Machine-learning estimates, not calculations

ML-estimated HSE06 predicts that an In_Zr-Si_Hf pair in ordered Hf0.5Zr0.5O2 (space group Pc) (an ordered alloy) (remark: shallow levels aren't counted) has a transition level below conduction band (-1/-3) of 0.44 eV.

estimated HSE06 predicts that a Ta_Mo-Ti_Mo pair in 2H-molybdenum disulfide (space group P6_3/mmc) (remark: shallow levels aren't counted) has a transition level below conduction band (-1/-2) of 0.83 eV.